amorphous S-As (23 at.% As, balance S) by ML-r²SCAN+D3 (remark: a learned potential made the glass) => predicted band gap excluding tail states 2.20 eV
VHoC$_{2}$(10$\bar{1}$4) slab [R$\bar{3}$m, #166] by an ML model of the study of adsorption in HSE06+D4 (starting from r²SCAN's structures) => E$_{ads}$(N) from HSE06+D4 -0.94 eV
YPt2 on Si(001), with segregated Ba by ML-r²SCAN with HSE06 band edges (remark: this method failed a lab check) => electron barrier height 0.46 eV
hexagonal BaAgSb(0001)/monoclinic Y$_{2}$SiO$_{5}$(20$\bar{1}$) stack by ML-r²SCAN+rVV10 (remark: this method failed a lab check) => work of separation W$_{sep}$ 0.74 J/m²
Cu3(Se2O7)2 [P21/c] by ML-HSE06 => predicted bandgap energy 1.97 eV
CaBa$_{3}$O$_{4}$(0001) slab [R$\bar{3}$c, #167] by ML-r²SCAN+rVV10 => IP 2.85 eV
AlAsP (P fraction 0.1875)/ZnSSe (Se fraction 0.5) heterojunction on a (001) GaSb substrate by ML-HSE06+SOC (remark: this method failed a lab check) => electron barrier from the first layer into the second layer -0.10 eV
ScGaLuGdO$_{6}$ [I4$_{1}$/a, #88] by ML-HSE06 => static dielectric constant ε$_{0}$ 21.7